triclinic Cs2RbScBi2 [P1], 300 K by ML-r2SCAN+rVV10 => κ_lat without phonon-isotope scattering 0.37 W/m·K
(OF3)(PF6) [P1], at 300 K by ML-r²SCAN => κ_lat without phonon-isotope scattering 0.77 W/m·K
LaAlO3 [Pnma], at 300 K by ML-r²SCAN => κ_lat without phonon-isotope scattering 8.6 W/m·K
trigonal W6PoSe6S5 [P31m], 300 K by ML-r2SCAN+rVV10 => κ_lat without phonon-isotope scattering 33 W/m·K
rhombohedral MgHfF6 [R-3], 300 K by ML-r²SCAN => κ_lat without phonon-isotope scattering 3.20 W/m·K
orthorhombic ZnTe2O5 [Pbcn], 300 K by ML-r²SCAN => κ_lat without phonon-isotope scattering 1.71 W/m·K
KAl2SbP2 [P-1], at 300 K by ML-r²SCAN => κ_lat without phonon-isotope scattering 3.7 W/m·K
orthorhombic SrTm2S4 [Pnma], 300 K by ML-r2SCAN+rVV10 => κ_lat without phonon-isotope scattering 3.19 W/m·K
trigonal CdCu2Si4Sb6S19 [P32] by ML-r2SCAN+rVV10 => direction-averaged phonon thermal conductivity of the isotopically pure crystal at 300 K from the Boltzmann transport equation with r2SCAN 0.83 W/m·K
hexagonal Ba3(BiO3)P [P63/mmc], 300 K by ML-r²SCAN => κ_lat without phonon-isotope scattering 1.80 W/m·K
tetragonal Cs2NiSe16 [P42/nbc] by ML-r2SCAN+rVV10 => direction-averaged phonon thermal conductivity of the isotopically pure crystal at 300 K from the Boltzmann transport equation with r2SCAN 0.34 W/m·K
SrY2Te4 [P2/m], at 300 K by ML-r2SCAN+rVV10 => κ_lat without phonon-isotope scattering 3.5 W/m·K
YZr3Rh3PtSb4 [R3m], temperature: 300 by ML-r²SCAN => direction-averaged phonon thermal conductivity of the isotopically pure crystal at 300 K from the Boltzmann transport equation with r2SCAN 7.4 W/m·K
monoclinic KRaAl2CuS5 [P21/c], 300 K by ML-r2SCAN+rVV10 => κ_lat without phonon-isotope scattering 0.68 W/m·K
CaAl2O4 [I-4], temperature: 300 by ML-r²SCAN => direction-averaged phonon thermal conductivity of the isotopically pure crystal at 300 K from the Boltzmann transport equation with r2SCAN 4.0 W/m·K
monoclinic Sc3GeO6 [P21/m], 300 K by ML-r²SCAN => κ_lat without phonon-isotope scattering 4.9 W/m·K
trigonal Ca2In2OS4 [P-3m1] by ML-r2SCAN+rVV10 => direction-averaged phonon thermal conductivity of the isotopically pure crystal at 300 K from the Boltzmann transport equation with r2SCAN 7.5 W/m·K
In2Mn2O7 [Fd-3m], at 300 K by ML-r2SCAN+U => κ_lat without phonon-isotope scattering 3.09 W/m·K
triclinic Mg7Cd16Zn8WSe32 [P1], temperature: 300 by ML-r2SCAN+rVV10 => direction-averaged phonon thermal conductivity of the isotopically pure crystal at 300 K from the Boltzmann transport equation with r2SCAN 2.52 W/m·K
monoclinic Mg2Ge2SbP3 [C2], 300 K by ML-r2SCAN+rVV10 => κ_lat without phonon-isotope scattering 12.3 W/m·K
triclinic C16H12BrN3S [P-1], temperature: 300 by ML-r²SCAN => direction-averaged phonon thermal conductivity of the isotopically pure crystal at 300 K from the Boltzmann transport equation with r2SCAN 1.36 W/m·K
orthorhombic As2Te3 [Cmc21] by ML-r2SCAN+rVV10 => direction-averaged phonon thermal conductivity of the isotopically pure crystal at 300 K from the Boltzmann transport equation with r2SCAN 1.13 W/m·K
monoclinic NaErO2 [P21/c], 300 K by ML-r²SCAN => κ_lat without phonon-isotope scattering 5.7 W/m·K
hexagonal HoZnPO [P63mc] by ML-r2SCAN+rVV10 => direction-averaged phonon thermal conductivity of the isotopically pure crystal at 300 K from the Boltzmann transport equation with r2SCAN 9.9 W/m·K
monoclinic Na3Fe3Ge4O14 [Cm], temperature: 300 by ML-r²SCAN => direction-averaged phonon thermal conductivity of the isotopically pure crystal at 300 K from the Boltzmann transport equation with r2SCAN 2.15 W/m·K
trigonal Sr2(CN2)F2 [P-3m1], 300 K by ML-r²SCAN => κ_lat without phonon-isotope scattering 4.7 W/m·K
orthorhombic Li5InO4 [Pmmn] by ML-r²SCAN => direction-averaged phonon thermal conductivity of the isotopically pure crystal at 300 K from the Boltzmann transport equation with r2SCAN 5.3 W/m·K
zinc blödite (Na2Zn(SO4)2·4H2O), 300 K by ML-r²SCAN => κ_lat without phonon-isotope scattering 1.30 W/m·K
Ge4Te3S [R3m], temperature: 300 by ML-r2SCAN+D4 => direction-averaged phonon thermal conductivity of the isotopically pure crystal at 300 K from the Boltzmann transport equation with r2SCAN 2.06 W/m·K
Li2AlNF2 [P4/nmm], at 300 K by ML-r²SCAN => κ_lat without phonon-isotope scattering 10.7 W/m·K
monoclinic Sr2ScRuO6 [P21/c], 300 K by ML-r²SCAN => κ_lat without phonon-isotope scattering 3.9 W/m·K
rhombohedral Mg2SnO(PO4)2 [R-3c], 300 K by ML-r²SCAN => κ_lat without phonon-isotope scattering 5.2 W/m·K